Estimates, from a fitted model

Columns: ML-estimated electronic dielectric constant; ML-estimated band-gap energy [eV]; ML-estimated total thermal conductivity [W/(m K)]; ML-estimated formation energy [eV/atom]; ML-estimated volume per atom [Å³]
Al7FeO12 = 3.25 3.90 10 -3.2 9.25
Bi0.1MnSb1.9Te4 = 30.2 0.17 1.1 -0.25 30.4
LaMnAsS = 9.2 0.92 3.4 -1.5 23.2
EuTi2GePd3S10 = 11.1 0.78 1.5 -1.0 19.78
K4Sr5P4I2O22 = 2.74 4.60 1.1 -2.6 15.47
Co0.93Fe0.07O (space group Fm-3m) = 5.4 2.80 7.3 -1.3 9.72
ordered Cs1.5Li0.5MoO4 = 2.83 4.49 1.3 -2.3 20.5
Cd0.01Mg0.99O = 2.96 7.37 31 -3.1 9.33
Cd2HgI6 = 4.85 2.83 0.49 -0.57 38.7
Mg0.95Mn0.05Se = 5.9 3.93 3.1 -1.5 20.7
Eu0.3Sr0.7F2 = 2.10 4.46 2.3 -4.2 16.13
Zr3(PrO3)4 = 4.41 4.84 2.3 -3.8 13.99
SiV4Se8 = 12.0 0.36 1.4 -0.8 20.1
Ba2Zn2Sc12O22 = 4.07 5.04 3.2 -3.6 12.42
PdCl4 = 5.2 1.42 3.3 -0.41 24.2
Zn0.61In0.39As (space group P63mc) = 14.4 0.75 2.7 -0.23 22.9
La6ZnSn2S14 (space group P3) = 6.1 2.41 1.0 -1.9 24.0
RbI0.7F0.3 = 2.56 5.88 1.0 -2.0 39.8
BaLaGaS4 (space group I4/mmm) = 5.5 3.24 1.1 -2.0 25.7
NaTaSe3 = 9.2 0.95 0.8 -1.0 24.3
Dy0.06Au1.94S3 = 9.6 1.38 1.8 -0.06 22.0
Dy0.25Tb0.75GeBiO5 = 4.33 3.44 1.4 -2.4 14.06
Lu3FeO6 = 4.10 2.87 5.1 -3.3 12.75
RhBr3 = 6.1 1.50 2.0 -0.59 25.5